Calculated results with some random noise added

monoclinic HfO2, interstitially diffusing F [+1] | approximate r2SCAN (remark: The r2SCAN search in 96 sites also met a path whose top is at only about 1.8 eV; At the highest saddle the closed shell isn't the lowest electronic state; If the spin changes on the way, to 2 unpaired electrons, the barrier in r2SCAN could be as low as 1.86 eV; If the spin changes on the way, to 2 unpaired electrons, the barrier in HSE06 could be as low as 2.31 eV) | migration barrier (within the (1 0 0) plane) 2.07 eV